Machine-learning estimates for known or invented materials (not first-principles results).

We ran ML-r²SCAN+rVV10 on Pd3 Sb3 Sr2 in Immm and found that its rms band velocity at the Fermi level is 5.68 ×10⁵ m/s.

We ran ML-r²SCAN+rVV10 on MgInAs in P4212 and found that its crystallographic density Dx is 4.76 g/cm3.

When I1 Li1 in P6_3mc is calculated with ML-r²SCAN+rVV10, the band gap pressure coefficient is 132 meV/GPa.

We ran ML-r²SCAN+U on Fe1 I1 Mg1 O2 in C2/m and found that its n-type DOS effective mass is 12.6 mₑ.

We ran ML-r²SCAN+SOC on Nb9 O25 P1 in I-4 and found that its r2SCAN+SOC band gap is 2.69 eV.

When Au3 Pd2 Sn8 in R32 is calculated with ML-DFT-r2SCAN, the minimum unscreened plasma energy over polarizations is 4.48 eV.

When antisite Hg on the Cd sublattice in Cd2 Hg1 Se4 Zn1 in I-42m (at the allowed chemical potentials that minimize its formation energy) is calculated with ML-r²SCAN+rVV10 with HSE06 band edges (remark: further charges may be stable), the formation energy E_f of the defect with charge 0 for a Fermi level at the top of the valence band is 0.05 eV.

We ran ML-r²SCAN+rVV10 on amorphous Sc56La29Zr15 oxynitride with 29% N (remark: a learned potential made the glass) and found that its average bond distance is 2.244 Å.